Surrogate-model predictions (not simulated directly)

crystal, symmetry, method, interband ε_2 at 0.5 eV
HfZrSnC, "R-3, no. 148", ML-r²SCAN, 34.8
Sr3La3NiAu, "Cm, no. 8", ML-r²SCAN+rVV10, 65
TiCu6Np6, Immm, ML-r²SCAN, 85
Y3AlSb4, P2/m, ML-r²SCAN, 7.0
MgNiFeP2, "I-4m2, no. 119", ML-r²SCAN, 42.1
Sn4AgAl2, "Cmmm, no. 65", ML-r²SCAN, 152
La3Au9Sn2, "R-3m, no. 166", ML-r²SCAN, 93
Sr5Pt2, "C2/c, no. 15", ML-r²SCAN, 53
MgTa4Ru5, P4/mmm, ML-r²SCAN, 62
HfFeRh2, "P4/mmm, no. 123", ML-r²SCAN, 25.8
Sc5Pd4Si6, "Immm, no. 71", ML-r²SCAN, 32.5
Pd2Pt2Mo, "Immm, no. 71", ML-r²SCAN, 75